Estimates for ideal, clean interfaces

crystal  method  remark  work of separation per unit area [J/m^2]
Ag(110) with a Zr3O(10-11) overlayer  surrogate r2SCAN+rVV10  -  2.5
WSe2(0001) with a Sc2C(0001) overlayer  surrogate r2SCAN+rVV10  this method failed a lab check: work of separation  2
KInTe2(110) with a Mo2C(010) overlayer  surrogate r2SCAN+rVV10  this method failed a lab check: work of separation  1.8
I41md TaP(103) on P63/mmc Ti(10-10)  surrogate r2SCAN+rVV10  -  4.2